IrO2 on top of AlAs(001) was studied in ML-r²SCAN, where its interface energy E_int equals -4.68 J m⁻².

Within ML-r²SCAN+rVV10, Y2MoO6(010)/CaZn2As2(10-11) (remark: this method failed a lab check) is found to have a separation work of 0.69 J m⁻².

Rh2Fe2Ba4K3O12 (space group P321) was studied in ML-r²SCAN, where its hole effective mass equals 10.4 m_e.

Within ML-HSE, KHTeO3 (space group P-1) is found to have an estimated energy band gap of 4.72 eV.